Estimated by a model fitted to DFT

| Formula | Method | Work of separation [J/m²] |
|---|---|---|
| F-43m ScNiBi(100) on I-42m Cu2HgSiTe4(001) | ML-r2SCAN+rVV10 | 1.92 |